formula; symmetry; theory; C_abs/V of a small sphere in water (700–1350 nm) [μm²/μm³]
PdCu3Au4; P4/mmm; ML-r²SCAN; 3.41
MgRh2As; P4/mmm, tetragonal; ML-r²SCAN; 5.80
Ho2HgGe2; P4/mbm, tetragonal; ML-r²SCAN; 5.07
ordered Zr0.25Ti0.75As; P3m1, trigonal; ML-r²SCAN; 5.76